# Predictions of a model fitted to DFT for possibly hypothetical materials (not first-principles results)

Rb$_6$V$_2$AgPSe$_{10}$ in I$\bar{4}$, no. 82; ML-r2SCAN and r2SCAN+rVV10; electronic permittivity 4.80
Mg$_3$B$_{18}$C$_2$ in R$\bar{3}$m, no. 166; ML-r2SCAN; electronic permittivity by r2SCAN 7.73
Rb$_2$KZrOF$_5$ in I4mm, no. 107; ML-r2SCAN; electronic permittivity 2.18
CaY2S4 in I-42d; ML-r2SCAN; electronic permittivity 6.61
Pb2Ta2O7 in Fd-3m; ML-r2SCANh; electronic permittivity 5.84
CsSrPSe$_4$ in P2$_1$/m, no. 11; ML-r2SCAN; electronic permittivity by r2SCAN 4.47
YLaV$_2$O$_8$ in I$\bar{4}$m2, no. 119; ML-r2SCAN; electronic permittivity 3.95
BaHfWO6 in Cmmm; ML-HSE06; electronic permittivity 3.87
C$_{12}$H$_{18}$N$_2$O$_4$ in P2$_1$, no. 4; ML-HSE06; electronic permittivity 2.48
LiNpS$_2$(GeS$_3$) in P1, no. 1; ML-HSE06; electronic permittivity 5.64
ordered W$_{0.75}$Mo$_{0.25}$S$_2$ in P$\bar{6}$m2, no. 187; ML-r2SCAN and r2SCAN+rVV10; electronic permittivity 10.9
Sr$_4$SnTe$_5$ in Pnc2, no. 30; ML-r2SCAN and r2SCAN+rVV10; electronic permittivity 7.40
NaBaTbBr$_6$ in P$\bar{3}$1c, no. 163; ML-r2SCAN; electronic permittivity 2.95
CsRb$_2$Ta$_3$O$_6$(BO$_3$)$_2$ in Amm2, no. 38; ML-HSE06; electronic permittivity 3.62
AgMgF$_5$ in Cmmm, no. 65; ML-HSE06; electronic permittivity 2.70
Pr$_2$GeO$_4$(CN$_2$) in C2/m, no. 12; ML-HSE06; electronic permittivity 3.68
Cu$_3$Zn$_2$O$_5$ in P4$_2$/mmc, no. 131; ML-r2SCAN0; electronic permittivity 4.51
CaMn(SO$_3$)$_2$ in P2$_1$/c, no. 14; ML-HSE06; electronic permittivity 2.74
Sr$_4$YPa$_2$BiO$_{12}$ in P3$_1$, no. 144; ML-r2SCAN; electronic permittivity by r2SCAN 4.20
ScGeF5 in C2/c; ML-HSE06; electronic permittivity 2.41
C$_{10}$H$_{13}$NO in P2$_1$, no. 4; ML-r2SCAN; electronic permittivity 2.68
Hf$_2$(MoN$_2$)F$_6$ in P4$_2$/mcm, no. 132; ML-r2SCANh; electronic permittivity 3.92
MgAlF$_5$ in C2/c, no. 15; ML-r2SCAN; electronic permittivity 1.92
In$_2$SiO$_5$ in Pbcm, no. 57; ML-HSE06; electronic permittivity 3.31